# Learned estimates of DFT results for known or invented materials

ML-r²SCAN run on BrFeO2Sr (No. 12) finished: mean linear CTE at 300 K = 13.6 ppm/°C
an ML model of a dielectric-dependent hybrid with spin–orbit coupling run on β-Al0.25In0.5Ga1.25O3/β-Ga2O3 on β-Ga2O3(001) (remark: this method failed a lab check) finished: conduction band lineup (β-Ga2O3 measured from β-Al0.25In0.5Ga1.25O3) = 0.20 eV
ML-r²SCAN run on Al2Au4Ni17Zn3 (No. 99) finished: ħω_p = 4.00 eV
ML-HSE06 with spin–orbit coupling run on junction between In0.5625Al0.3125Ga0.125As and Ge, coherently strained to (110)-oriented In0.3125Ga0.6875P (remark: this method failed a lab check) finished: conduction band lineup (Ge measured from In0.5625Al0.3125Ga0.125As) = 0.16 eV